| Crystal | Space group | Method | Remark | Result |
|---|---|---|---|---|
| NaLi2P | Pmmn | ML-r2SCAN meta-GGA | - | predicted band gap 1.48 eV |
| amorphous Hf0.36Zr0.35Al0.29O1.443N0.275 | - | ML-r2SCAN with HSE06's shift | a learned potential made the glass; this method failed a lab check | predicted Tauc gap 4.04 eV |
| K7O2I2F | P21/c | ML-HSE06 hybrid DFT | - | predicted band gap 2.42 eV |
| amorphous Ni68Y28Co4 | - | ML-r2SCAN meta-GGA | a learned potential made the glass | density 7.22 g/cm³ |